Surrogate-model predictions

{"compound": "β-Si3N4", "system": "Zr substituting for Si adjacent to Ge substituting for Si", "method": "estimated DFT-HSE06", "binding energy E_b (neutral defects, energy cost of separating the pair) [eV]": -0.05}
{"compound": "monoclinic ZrO2", "space_group": "P21/c", "system": "Li on Zr's site next to Ta on Zr's site", "method": "surrogate DFT-HSE06", "binding energy E_b (Li_Zr (q = -3) + Ta_Zr (q = 0) -> (Li_Zr–Ta_Zr) (q = -3), energy cost of separating the pair) [eV]": 0.16}
{"compound": "molybdenite (MoS2)", "space_group": "P63/mmc", "system": "F in an interstitial position adjacent to N substituting for S", "method": "ML-estimated DFT-HSE06", "binding energy E_b (N_S (q = 0) + F_i (q = -1) -> (N_S–F_i) (q = -1), energy cost of separating the pair) [eV]": 0.29}
{"compound": "α-Al2O3", "space_group": "R-3c", "system": "Cu substituting for Al adjacent to C substituting for Al", "method": "ML-DFT-HSE06", "remark": "shallow levels aren't counted", "(-/2-) CTL above the VBM [eV]": 5.64}